Predictions of a model fitted to DFT for known or invented materials:

Within ML-r2SCAN+rVV10, SmSF(001)/tetragonal LaSeF(001) is found to have an interface dipole Δ of 0.10 eV.
Zn$_2$Cu$_2$Ge$_5$Pt$_2$ (space group #7) was studied in ML-DFT-r2SCAN, where its negative of the ratio of the real to the imaginary part of the permittivity at 633 nm equals 0.22.
A Fe substitutional on Cu in Cu$_3$Mo$_2$O$_9$ (copper molybdenum oxide) (space group #11) (Δμ at the growth limit of lowest defect ΔH$_f$) was studied in ML-r2SCAN with HSE06 band edges (remark: further charges may be stable), where its E$_{form}$ at the VBM (q = +2) equals -1.22 eV.
Within ML-DFT-r2SCAN, Sr$_4$Ni$_2$RhGa intermetallic (space group #166) is found to have a density of states at the Fermi level with spin-orbit coupling of 0.78 per eV per atom.
Within ML-r2SCAN+rVV10, Li3SrPu2Te6 (space group C2/m) is found to have a formation enthalpy with spin-orbit coupling of -1.38 eV/atom.
HfZrTiCo intermetallic (space group #107) was studied in ML-DFT-r2SCAN, where its 450 nm reflectance equals 53.3 %.
Na$_3$PaO$_4$ (sodium protactinium oxide) (space group #13) was studied in ML-r2SCAN+rVV10, where its cohesive energy of the solid equals 5.44 eV/atom.
La$_{11}$Ir$_4$Ag$_9$ intermetallic (space group #65) was studied in ML-DFT-r2SCAN, where its RMS Fermi velocity equals 2.98 ×10⁵ m/s.
AlTe (aluminium monotelluride) (space group #166) was studied in ML-r2SCAN+rVV10, where its phonon free energy F$_{ph}$(298 K) equals -26 meV per atom.
Within ML-DFT-r2SCAN, RhRu3C (space group Pm-3m) is found to have a phonon free energy F$_{ph}$(600 K) of -106 meV per atom.
Within ML-DFT-r2SCAN, Pd$_2$Al intermetallic (space group #164) is found to have a cohesive energy of the solid of 4.69 eV/atom.
C$_{26}$H$_{22}$Bi$_2$Br$_6$N$_4$ (space group #2) was studied in ML-r2SCAN+rVV10, where its formation enthalpy with spin-orbit coupling equals -0.06 eV/atom.
Within ML-r2SCAN+rVV10, amorphous Ta61Y39 oxide (remark: a learned potential made the glass) is found to have an average cation coordination number of 6.25.
The (001) surface of P9Ru3S2O33 (space group P-1) was studied in ML-DFT-r2SCAN, where its estimated E$_g$,surf equals 0.18 eV.
NbCuCr intermetallic (space group #74) was studied in ML-DFT-r2SCAN, where its absolute DOS spin polarization at E$_F$ equals 0.2 %.
TiV$_4$WSi$_2$ (titanium vanadium tungsten silicide) (space group #6) was studied in ML-DFT-r2SCAN, where its imaginary part of the interband dielectric function at 3 eV equals 20.4.